A fitted model's guesses for materials that may not exist

crystal, space group, system, functional, remark, formation energy E_f of the defect with charge +1 for a Fermi level at the top of the valence band [eV]
CdAlAsSe, No. 160, "Cr substitutional on Al, in the growth regime where the defect forms most readily", ML-r2SCAN+rVV10 with HSE06 band edges, further charges may be stable, 1.00
sodium monouranate, No. 139, "interstitial Na, in the growth regime where the defect forms most readily", ML-r2SCAN with HSE06 band edges, further charges may be stable, -2.21
barium lutetium yttrium sulfide Ba₃LuYS₆, No. 167, "Y vacancy, in the growth regime where the defect forms most readily", ML-r2SCAN+rVV10 with HSE06 band edges, further charges may be stable, 1.70
HfZrS6, Pm, "N on S's site, in the growth that favours it most", ML-r2SCAN+rVV10 with HSE06 band edges, further charges may be stable, 2.23
thallium nickel palladium selenide Tl₂Ni₂PdSe₄, No. 143, "Cl substitutional on Se, in the growth regime where the defect forms most readily", ML-r2SCAN+rVV10 with HSE06 band edges, further charges may be stable, 0.55
ordered Mg₀.₁₂₅Zn₀.₈₇₅O, No. 8, "Al substitutional on Zn, in the growth regime where the defect forms most readily", ML-r2SCAN with HSE06 band edges, further charges may be stable, -2.45
lutetium vanadate, No. 88, "Zr substitutional on Lu, in the growth regime where the defect forms most readily", ML-r2SCAN with HSE06 band edges, further charges may be stable, -2.91
calcium magnesium manganese selenide Ca₂MgMnSe₄, No. 10, "H interstitial, in the growth regime where the defect forms most readily", ML-r2SCAN with HSE06 band edges, further charges may be stable, 0.65